Predictions of a model fitted to DFT for possibly hypothetical materials (not simulated directly).

When cubic SrZrO₃(100) with an orthorhombic FeP₂(101) overlayer is calculated with ML-r2SCAN+rVV10 (remark: this method failed a lab check), the work of separation is 1.6 J/m^2.

When hexagonal BN(0001) with a tetragonal Cu₂HgGeS₄(001) overlayer is calculated with ML-r2SCAN+rVV10 (remark: this method failed a lab check), the work of separation is 0.4 J/m^2.

When trigonal HfTe₂(0001) with a monoclinic As₂Te₃(100) overlayer is calculated with ML-r2SCAN+rVV10 (remark: this method failed a lab check), the work of separation is 0.2 J/m^2.

When α-Tl(101̄1) with an InSe(0001) [P6₃/mmc] overlayer is calculated with ML-r2SCAN+rVV10 (remark: this method failed a lab check), the work of separation is 0.4 J/m^2.

When β-Ta₂N(112̄1̄) with a cubic YPt₃(111) overlayer is calculated with ML-r2SCAN+rVV10 (remark: this method failed a lab check), the work of separation is 4.0 J/m^2.

When cubic CaS(100) with a cubic CsF(100) overlayer is calculated with ML-r2SCAN+rVV10 (remark: this method failed a lab check), the work of separation is 0.6 J/m^2.

When γ-Ca₂GeO₄(100) with an orthorhombic YSi(010) overlayer is calculated with ML-r2SCAN+rVV10 (remark: this method failed a lab check), the work of separation is 1.1 J/m^2.

We ran ML-r2SCAN+rVV10 on orthorhombic YFeO₃(100) with a cubic FeCo(110) overlayer (remark: this method failed a lab check) and found that its work of separation is 2.0 J/m^2.